amorphous SiO2/HfO2 with an oxide layer of 50% Li and 50% V; ML-r²SCAN (remark: a learned potential made the glass; this method failed a lab check; the HfO2 is largely crystalline); threshold shift -0.72 V
amorphous SiO2/HfO2 gate stack with 50% Ag–50% Dy oxide dipole layer; ML-r²SCAN (remark: a learned potential made the glass; this method failed a lab check; the HfO2 is largely crystalline); threshold shift -0.83 V
amorphous SiO2/HfO2 gate stack with 50% Ca–50% Ga oxide dipole layer; ML-r²SCAN (remark: a learned potential made the glass; this method failed a lab check; the HfO2 is largely crystalline); threshold shift -0.46 V
amorphous SiO2/HfO2 with an oxide layer of 50% B and 50% Sc, at 3.6×10¹⁴ cations/cm²; ML-r²SCAN (remark: a learned potential made the glass; this method failed a lab check; the HfO2 is largely crystalline); threshold shift -0.17 V
amorphous SiO2/HfO2 gate stack with 75% Pa–25% Sr oxide dipole layer; ML-r²SCAN (remark: a learned potential made the glass; this method failed a lab check; the HfO2 is largely crystalline); threshold shift -0.37 V
amorphous SiO2/HfO2 gate stack with 50% La–50% Tm oxide dipole layer; ML-r²SCAN (remark: a learned potential made the glass; this method failed a lab check; the HfO2 is largely crystalline); threshold shift -0.46 V
amorphous SiO2/HfO2 with an oxide layer of 75% In and 25% Hg; ML-r²SCAN (remark: a learned potential made the glass; this method failed a lab check; the HfO2 is largely crystalline); threshold shift -0.42 V
a-SiO2/a-HfO2 interface with TiO_x interlayer (Ti dose 10.9×10¹⁴ cm⁻²); ML-r²SCAN (remark: a learned potential made the glass; this method failed a lab check; the HfO2 is largely crystalline); threshold shift -0.09 V
amorphous SiO2/HfO2 gate stack with 75% Eu–25% C oxide dipole layer; ML-r²SCAN (remark: a learned potential made the glass; this method failed a lab check; the HfO2 is largely crystalline); threshold shift -0.43 V
amorphous SiO2/HfO2 with an oxide layer of Gd, at 3.6×10¹⁴ cations/cm²; ML-r²SCAN (remark: a learned potential made the glass; this method failed a lab check; the HfO2 is largely crystalline); threshold shift -0.45 V
a-SiO2/a-HfO2 interface with GeO_x interlayer (Ge dose 10.9×10¹⁴ cm⁻²); ML-r²SCAN (remark: a learned potential made the glass; this method failed a lab check; the HfO2 is largely crystalline); threshold shift -0.06 V
amorphous SiO2/HfO2 gate stack with 50% Ta–50% Mg oxide dipole layer; ML-r²SCAN (remark: a learned potential made the glass; this method failed a lab check; the HfO2 is largely crystalline); threshold shift -0.18 V